Neural-network predictions for real and hypothetical materials (not simulated directly):

- Hf21Ti6Sn7O8 (Pm): ML-r2SCAN free-carrier plasma frequency 2.01 eV
- TbVO4 (110) (I4_1/amd) on B6O (10-11) (R-3m): ML-r2SCAN+rVV10 (remark: this method failed a lab check) work of separation 2.27 J m-2
- lanthanum aluminium oxide (LaAlO3) (R-3c, no. 167), Zr_{La} defect: ML-HSE06 (remark: further charges may be stable) (0/−1) charge transition level above the VBM 5.38 eV
- Ba3Si15Sn2At6 (P-3m1): ML-r2SCAN+rVV10 conduction-band effective mass 0.32 mₑ
- In0.375Ga0.625As0.4375Sb0.5625/In0.9375Ga0.0625As on InAs0.6875Sb0.3125(001): ML-HSE06 with spin–orbit coupling (remark: this method failed a lab check) conduction band offset of the second layer with respect to the first layer -0.35 eV
- La3Al2 (P4_2/mnm, no. 136), (211) facet: ML-RPBE E_ads(O) from RPBE -3.05 eV
- glassy Sb-Te (30 at.% Te, balance Sb): ML-r2SCAN+rVV10 (remark: a learned potential made the glass) formation energy per atom 0.07 eV per atom
- Al6Co (R-3), (40-41) surface: ML-r2SCAN vacuum work function 4.21 eV
- Mo11N16 (R-3m): ML-PBEsol electron-phonon resistivity at 300 K 75 micro-ohm cm
- glassy Ge0.06Si0.06Se0.88: ML-HSE06 (remark: a learned potential made the glass) estimated electronic gap not counting tail states 2.34 eV
- Pt5ZnSi2 (I4/mcm): ML-r2SCAN rigidity modulus 54 GPa
- glassy Ge0.04As0.16Se0.8: ML-r2SCAN+rVV10 (remark: a learned potential made the glass) E-modulus 12.8 GPa